Predictions of a model fitted to DFT for possibly hypothetical materials (not first-principles results)

crystal; space group; system; method; heat of solution with respect to the pure elemental solute [eV]
Zr (zirconium); No. 191; Al in dilute solid solution; ML-DFT (r2SCAN); -0.8